Machine-learning estimates, not calculations

crystal  symmetry  case  functional  remark  result
BN  F-43m  defect pair of sodium substituting for boron and copper at an interstitial site  ML-HSE06 hybrid DFT  shallow levels aren't counted  transition level above valence band (+1/0) 1.17 eV
LiTaO3  R3c  ruthenium interstitial migration, rhombohedral, charge state +2  surrogate HSE06 hybrid DFT  -  migration barrier 2.36 eV
GeO2  P3121  nitrogen interstitial migration, α-quartz, charge state +1  estimated r2SCAN meta-GGA  -  migration barrier 1.38 eV
2H-MoS2  P63/mmc  defect pair of niobium substituting for molybdenum and yttrium substituting for molybdenum  estimated HSE06 hybrid DFT  shallow levels aren't counted  transition level above valence band (-2/-3) 1.04 eV
cubic Y2O3  Ia-3  defect pair of fluorine substituting for oxygen and indium substituting for yttrium  ML-HSE06 hybrid DFT  shallow levels aren't counted  transition level above valence band (+1/-1) 4.7 eV
monoclinic HfO2  P21/c  defect pair of silicon substituting for hafnium and manganese at an interstitial site  estimated HSE06 hybrid DFT  shallow levels aren't counted  transition level above valence band (-1/-2) 5.18 eV
wurtzite AlN  P63mc  defect pair of gallium substituting for aluminum and selenium substituting for nitrogen  ML-HSE06 hybrid DFT  -  binding energy (positive if they attract) (Ga_Al(0) + Se_N(+1) → Ga_Al–Se_N(+1)) 0.13 eV
monoclinic ZrO2  -  defect pair of tungsten substituting for zirconium and hydrogen at an interstitial site  surrogate HSE06 hybrid DFT  shallow levels aren't counted  transition level above valence band (+1/0) 3.62 eV
MgO  Fm-3m  niobium interstitial migration, rock-salt, charge state +5  ML-r2SCAN meta-GGA  -  migration barrier 3.64 eV
zinc-blende GaSb  -  defect pair of yttrium substituting for gallium and chlorine at an interstitial site  estimated HSE06 hybrid DFT  -  binding energy (positive if they attract) (Y_Ga(0) + Cl_i(-1) → Y_Ga–Cl_i(-1)) 0.32 eV
α-Al2O3  -  defect pair of lutetium substituting for aluminum and magnesium substituting for aluminum  ML-HSE06 hybrid DFT  -  binding energy (positive if they attract) (Fermi level at the conduction band's bottom) 0.03 eV
ZrSiO4  I41/amd  defect pair of copper substituting for zirconium and potassium substituting for zirconium  surrogate HSE06 hybrid DFT  shallow levels aren't counted  transition level above valence band (-4/-5) 3.15 eV
Sc2O3  Ia-3  oxygen-vacancy-assisted migration of oxygen-site fluorine, bixbyite, charge state +3  estimated r2SCAN meta-GGA  -  migration barrier 1.02 eV
3C-SiC  F-43m  defect pair of gallium substituting for carbon and the carbon vacancy  ML-HSE06 hybrid DFT  shallow levels aren't counted  transition level above valence band (+1/0) 1.96 eV
anatase TiO2  -  defect pair of lutetium substituting for titanium and selenium substituting for oxygen  estimated HSE06 hybrid DFT  shallow levels aren't counted  transition level above valence band (+3/+1) 1.7 eV
monoclinic Ga2O3  -  defect pair of indium substituting for gallium and zinc substituting for gallium  surrogate HSE06 hybrid DFT  -  binding energy (positive if they attract) (In_Ga(0) + Zn_Ga(0) → In_Ga–Zn_Ga(0)) 0.03 eV
InGaZnO4  P2/m  defect pair of beryllium substituting for zinc and tantalum substituting for zinc, an ordered alloy  ML-HSE06 hybrid DFT  -  binding energy (positive if they attract) (Be_Zn(0) + Ta_Zn(+2) → Be_Zn–Ta_Zn(+2)) 0.24 eV
HfSiO4  I41/amd  defect pair of fluorine substituting for oxygen and indium substituting for hafnium  ML-HSE06 hybrid DFT  shallow levels aren't counted  transition level above valence band (0/-2) 5.73 eV
cubic BAs  -  defect pair of calcium substituting for boron and the boron vacancy  ML-estimated HSE06 hybrid DFT  -  binding energy (positive if they attract) (Ca_B(+1) + v_B(0) → Ca_B–v_B(+1)) 1.84 eV
In2O3  Ia-3  ruthenium interstitial migration, bixbyite, charge state +1  ML-predicted r2SCAN meta-GGA  -  migration barrier 1.28 eV
CdTe  F-43m  germanium interstitial migration, zinc-blende, charge state 0  ML-estimated r2SCAN meta-GGA  -  migration barrier 0.5 eV
ZnTe  F-43m  zirconium interstitial migration, zinc-blende, charge state +1  ML-estimated r2SCAN meta-GGA  -  migration barrier 1.56 eV
A-La2O3  -  defect pair of carbon substituting for lanthanum and carbon substituting for lanthanum  surrogate HSE06 hybrid DFT  shallow levels aren't counted  transition level above valence band (0/-2) 3.8 eV
cubic diamond (C)  -  boron-vacancy complex  surrogate HSE06 hybrid DFT  -  binding energy (positive if they attract) (Fermi level at the valence band's top) 3.79 eV